{"formula": "Fm-3m Rb2O(111) with a P63/mcm Ti5Si3(0001) overlayer", "xc": "ML-r²SCAN+rVV10", "remark": "this method failed a lab check", "ideal work of separation [J m-2]": 1.65}
{"formula": "P-3m1 Sm2O2S(0001) with an I-42d CuAlSe2(101) overlayer", "xc": "ML-r²SCAN+rVV10", "remark": "this method failed a lab check", "ideal work of separation [J m-2]": 0.78}
{"formula": "I41md NbAs(001) with an I-42d SiO2(101) overlayer", "xc": "ML-r²SCAN+rVV10", "remark": "this method failed a lab check", "ideal work of separation [J m-2]": 3.01}
{"formula": "Pm-3m BaSnO3(110) with a Pm-3m HoHg(110) overlayer", "xc": "ML-r²SCAN+rVV10", "remark": "this method failed a lab check", "ideal work of separation [J m-2]": 3.17}
{"formula": "I4/mcm Fe2B(001) with a P63/mmc Er(0001) overlayer", "xc": "ML-r²SCAN+rVV10", "remark": "this method failed a lab check", "ideal work of separation [J m-2]": 4.31}
{"formula": "F-43m InAs(100) with a Pm-3m ScAl3(110) overlayer", "xc": "ML-r²SCAN+rVV10", "remark": "this method failed a lab check", "ideal work of separation [J m-2]": 1.93}
{"formula": "Fm-3m Ir(111) on Fm-3m Co2FeSi(100)", "xc": "ML-r²SCAN+rVV10", "remark": "this method failed a lab check", "ideal work of separation [J m-2]": 5.59}
{"formula": "P-4m2 AlInP2(112) [zincblende (110)] with a Pbcn Mo2C(111) overlayer", "xc": "ML-r²SCAN+rVV10", "remark": "this method failed a lab check", "ideal work of separation [J m-2]": 2.73}
{"formula": "P-3m1 SrMg2As2(10-11) with a P41212 SiO2(100) overlayer", "xc": "ML-r²SCAN+rVV10", "remark": "this method failed a lab check", "ideal work of separation [J m-2]": 1.87}
{"formula": "P-3m1 Ge2As2S5(0001) with a Fm-3m PbF2(111) overlayer", "xc": "ML-r²SCAN+rVV10", "remark": "this method failed a lab check", "ideal work of separation [J m-2]": 0.32}
{"formula": "F-43m ZnTe(110) with an I4/mcm CsN3(100) overlayer", "xc": "ML-r²SCAN+rVV10", "remark": "this method failed a lab check", "ideal work of separation [J m-2]": 0.39}
{"formula": "P63/mmc WSe2(0001) on Pnma Sb2Se3(100)", "xc": "ML-r²SCAN+rVV10", "remark": "this method failed a lab check", "ideal work of separation [J m-2]": 0.24}